Estimates, from a fitted model

# ML-estimated melting point T_m [kelvin]; ML-estimated atomic volume [Å³]; ML-estimated room-temperature thermal conductivity [W/(m K)]; ML-estimated bulk modulus [GPa]
IF3 350 17.30 1.1 13.5
cubic intermetallic La3Au (Pm-3n, No. 223) 1200 31.8 4.8 40.3
CrCuCSBr4 (P-1) 650 25.1 1.1 18.4
Br14Li6Tb2Zn 770 26.1 0.51 22.0
O2RbTb 2100 17.32 3.2 86
intermetallic Zr7Mo6 2100 19.15 22 147
potassium europium antimonide KEuSb 1400 37.3 1.5 23.6
ordered Ba0.5Ca0.5 1000 53.1 30 12.2
I4S 390 39.7 0.8 9.8
monoclinic strontium lanthanum iron oxide SrLa2Fe10O19 (C2, No. 5) 1700 11.51 4.0 174
LiAlS2 1500 19.69 10 50
CsI2Br3 450 40.2 0.39 8.2
cubic holmium hydride HoH (Pm-3m, No. 221) 1500 15.97 22 69
neodymium vanadium oxide Nd3VO7 2000 14.13 1.3 120
Rb2Sn(BiSe3)2 920 32.1 0.44 24.1
vanadium iron boride VFe2B 2000 9.81 35 256
intermetallic ErZn13 1000 15.67 45 87
Cs3NdBBr9 790 36.4 0.32 12.3
ordered Zr0.5Hf0.5 2100 22.8 24 100
Cs2LaBr5 (Pnma) 970 38.7 0.49 14.5
Zn4Ru2O9 1400 11.01 4.1 156